Surrogate-model predictions (not simulated directly)

SrCaMgP2 (space group Cmc21) by ML-HSEsol -> ε_inf 6.96
Zn4B6O13 (space group I-43m, No. 217) by ML-DFT (r2SCAN) -> electronic part of the relative permittivity at the r²SCAN level 3.19
tantalum titanium silver oxide (TaTiAgO5) (space group P-1, No. 2) by ML-hybrid DFT (HSE06) -> ε_inf 4.66
beryllium aluminum chromium sulfide (Be2AlCr3S8) (space group R-3m, No. 166) by ML-r²SCAN and HSE06 -> ε_inf 7.02
CsPbBr3 (space group Cmcm) by ML-HSEsol -> ε_inf 3.90
YGeTe3 (space group R-3, No. 148) by ML-DFT (r2SCAN) -> electronic part of the relative permittivity at the r²SCAN level 8.9
Na4MgSi5O14 (space group C2/m, No. 12) by ML-DFT (r2SCAN) -> ε_inf 2.34
zinc hafnium oxide (Zn2HfO4) (space group Pbam, No. 55) by ML-DFT (r2SCAN) -> ε_inf 4.32
MoSe2F2 (space group Pc, No. 7) by ML-hybrid DFT (HSE06) -> ε_inf 5.65
AgTm2PSe2 (space group I-4m2) by ML-hybrid DFT (HSE06) -> ε_inf 8.7
magnesium protactinium oxide (MgPaO3) (space group Cmcm, No. 63) by ML-HSE06, on the structure from r²SCAN -> ε_inf 4.37
strontium tungsten oxide (Sr3WO6) (space group C2/m, No. 12) by ML-DFT (r2SCAN) -> ε_inf 3.92
chromium molybdenum oxide (CrMo4O15) (space group Cm, No. 8) by ML-DFT (r2SCAN) -> ε_inf 4.89
Sb2Te5P3Ir4Ru (space group P-1, No. 2) by ML-hybrid DFT (HSE06) -> ε_inf 16.7
thallium uranium bromide (Tl3UBr6) (space group Cmm2, No. 35) by ML-hybrid DFT (HSE06) -> ε_inf 3.94
RuBi4Cl2 (space group I4/m) by ML-r²SCAN and r²SCAN+rVV10 -> ε_inf 10.6
lanthanum sulfide (La2S3) (space group P-1, No. 2) by ML-DFT (r2SCAN) -> electronic part of the relative permittivity at the r²SCAN level 5.96
sodium uranium molybdenum oxide (Na6U2Mo4O21) (space group P-1, No. 2) by ML-HSE06, on the structure from r²SCAN -> ion-clamped dielectric constant from the HSE06 hybrid functional 2.95
Ba3SiGeSb4 (space group C2/c) by ML-DFT (r2SCAN) -> electronic part of the relative permittivity at the r²SCAN level 11.3
silver manganese scandium telluride (AgMnScTe3) (space group Cm, No. 8) by ML-hybrid DFT (HSE06) -> ε_inf 8.4
KH2PO4·H2O (space group Pna21, No. 33) by ML-hybrid DFT (HSE06) -> ε_inf 2.17
nickel manganese oxide (Ni3Mn9O16) (space group P-4m2, No. 115) by ML-HSE06, on the structure from r²SCAN -> ε_inf 5.00
GaB2Sb3 (space group Cc, No. 9) by ML-r²SCAN and r²SCAN+rVV10 -> ε_inf 14.2
ZnInBSe4 (space group I-4, No. 82) by ML-DFT (r2SCAN) -> electronic part of the relative permittivity at the r²SCAN level 6.90